Estimates for ideal, clean interfaces

Within ML-r2SCAN+rVV10, I4/mmm Ba2HfS4 (001) grown on P-4m2 Ga2AsP (001) [zincblende (100)] is found to have an interface separation energy of 0.61 J/m^2. P6_3/mmc PtSb (10-11) grown on Cmcm VB (010) was studied in ML-r2SCAN+rVV10, where its interface separation energy equals 3.9 J/m^2. I4_1md NbP (101) grown on Cmcm NiB (111) was studied in ML-r2SCAN+rVV10, where its interface separation energy equals 2.79 J/m^2. P6_3/mmc Zr (10-10) grown on R-3m YOF (0001) was studied in ML-r2SCAN+rVV10 (remark: this method failed a lab check: work of separation), where its interface separation energy equals 1.01 J/m^2. Fm-3m HoTe (100) grown on P4/nmm InBi (001) was studied in ML-r2SCAN+rVV10, where its interface separation energy equals 0.69 J/m^2. R-3m Bi(01-12) on Pm-3m ErMg(100) was studied in ML-r2SCAN+rVV10, where its interface separation energy equals 2.08 J/m^2. Cmcm NiB (111) grown on Fd-3m Si (111) was studied in ML-r2SCAN+rVV10 (remark: this method failed a lab check: work of separation), where its interface separation energy equals 2.51 J/m^2. Within ML-r2SCAN+rVV10, I4_1/amd Sn (110) grown on F-43m InAs (110) (remark: this method failed a lab check: work of separation) is found to have an interface separation energy of 0.92 J/m^2.